{"formula": "a-Te0.76Ge0.15Zr0.09", "xc": "ML-r2SCAN+rVV10", "remark": "a learned potential made the glass", "ρ [g/cm³]": 5.45}
{"formula": "a-Zn0.77Y0.23O1.11", "xc": "ML-r2SCAN+rVV10", "remark": "a learned potential made the glass", "ρ [g/cm³]": 5.45}
{"formula": "a-Hf0.55P0.27Lu0.18O2.04", "xc": "ML-r2SCAN+rVV10", "remark": "a learned potential made the glass", "ρ [g/cm³]": 7.21}
{"formula": "a-Hf0.63La0.23Sc0.14O1.81", "xc": "ML-r2SCAN+rVV10", "remark": "a learned potential made the glass", "ρ [g/cm³]": 7.97}
{"formula": "non-crystalline 94.7SiO2-3.2P2O5-2.1La2O3 (mol%)", "xc": "ML-r2SCAN+rVV10", "remark": "a learned potential made the glass", "ρ [g/cm³]": 2.40}
{"formula": "amorphous Hf97Sr3 oxynitride with 47% N", "xc": "ML-r2SCAN+rVV10", "remark": "a learned potential made the glass", "ρ [g/cm³]": 9.89}
{"formula": "amorphous Ta36Ti32Bi32 oxide", "xc": "ML-r2SCAN+rVV10", "remark": "a learned potential made the glass", "ρ [g/cm³]": 7.18}
{"formula": "amorphous Ni0.7Co0.17Ta0.08B0.05 alloy", "xc": "ML-r²SCAN", "remark": "a learned potential made the glass", "ρ [g/cm³]": 9.99}
{"formula": "a-Si0.7Zr0.21Y0.09O1.95", "xc": "ML-r2SCAN+rVV10", "remark": "a learned potential made the glass", "ρ [g/cm³]": 3.10}
{"formula": "a-Y0.42Si0.32Al0.26O1.66", "xc": "ML-r2SCAN+rVV10", "remark": "a learned potential made the glass", "ρ [g/cm³]": 3.86}
{"formula": "a-Al0.48Hf0.33Sn0.19O1.76", "xc": "ML-r2SCAN+rVV10", "remark": "a learned potential made the glass", "ρ [g/cm³]": 6.33}
{"formula": "amorphous Zr0.56Ni0.44 alloy", "xc": "ML-r²SCAN", "remark": "a learned potential made the glass", "ρ [g/cm³]": 7.39}
{"formula": "a-Si0.79In0.21O1.9", "xc": "ML-r2SCAN+rVV10", "remark": "a learned potential made the glass", "ρ [g/cm³]": 3.04}
{"formula": "amorphous Hf35Ti15Se50", "xc": "ML-r2SCAN+rVV10", "remark": "a learned potential made the glass", "ρ [g/cm³]": 8.70}
{"formula": "a-Al0.57B0.26Li0.17O1.33", "xc": "ML-r2SCAN+rVV10", "remark": "a learned potential made the glass", "ρ [g/cm³]": 2.64}
{"formula": "amorphous phosphorus magnesium silicon oxynitride (Mg/(P+Mg+Si) = 0.05, Si/(P+Mg+Si) = 0.05, N/(N+O) = 0.5)", "xc": "ML-r2SCAN+rVV10", "remark": "a learned potential made the glass", "ρ [g/cm³]": 2.88}